Estimates, from a fitted model

For each compound: ML-estimated elastic constant C12 [gigapascals]; ML-estimated Debye temperature [kelvin]; ML-estimated volume per atom [Å³]
F1.85Br0.15 | 5.3 177 14.50
NaZrCl5 | 8.6 183 27.4
Bi4Se2.7S0.3 | 31.5 157 29.7
CrFeIr | 141 412 12.85
SnB2Au5 | 114 164 15.49
AgPd2 (space group P6/mmm) | 145 269 15.44
BaLu | 13.7 128 43.2
GeC | 114 741 11.92
AgLiF3 (space group Pm-3m, no. 221) | 42.7 304 11.54
MnCu2Si | 112 339 12.33
MgPt (space group Pm-3m, no. 221) | 101 296 15.39
K2WCl8 | 9.1 153 27.5
MnBi2O4 | 44.5 240 16.09
Ni1.4N0.6 | 167 421 9.64
Rb2AgBiBr6 | 18.4 139 35.2
CsO2.74F0.26 | 16.6 168 21.2
K2LiDyBr6 | 11.2 159 31.5
Se3Sn7 | 22.8 186 27.5
Pt0.69Ru0.31 | 222 352 14.57
Mg3Si | 28.0 444 20.4